Machine-learning estimates, not calculations

Within estimated HSE06, a vacancy of O next to interstitial vanadium (V, which isn't a vacancy) in HfO2 (Pca21) is found to have an association energy for neutral pair from neutral constituents (energy cost of separating the pair) of 1.17 eV.

Within ML-predicted hybrid DFT (HSE06), a complex of copper at an interstitial site and vanadium at an interstitial site in zinc blende GaAs (F-43m) is found to have a binding energy (positive if they attract) (Fermi level at the valence band's top) of -0.3 eV.

Within ML-predicted HSE06, the nearest-neighbour configuration of the As_Si substitutional defect and Pd substituting for Si in diamond cubic Si (Fd-3m) is found to have a binding energy of the pair in charge state +1 of 0.46 eV.

A nearest-neighbor pair of P in place of one Te atom and As on the Te site in zinc-blende CdTe was studied in ML-HSE06, where its fixed-charge binding energy for As_Te(+1) + P_Te(-1) → As_Te–P_Te(0) equals 0.59 eV.

Substitutional La on the W sublattice paired with a Li_i interstitial in 2H-WS2 (P63/mmc) was studied in ML-estimated HSE06, where its binding energy when E_F lies at the valence band's top equals 0.36 eV.

Within ML-estimated HSE06, a complex of Mg substituting for Ga and one H atom in an interstitial position at nearest-neighbour separation in zinc-blende GaSb (F-43m) is found to have a pair binding energy at total charge 0 of 0.5 eV.

B on Al's site next to interstitial Ni in θ-Al2O3 was studied in ML-predicted HSE06, where its equilibrium binding energy at mid-gap equals 0.7 eV.

Te occupying one O site and an empty Si lattice site side by side in α-quartz SiO2 was studied in ML-predicted HSE06, where its binding energy (positive if they attract) (Te_O(0) + v_Si(-1) → Te_O–v_Si(-1)) equals 7.38 eV.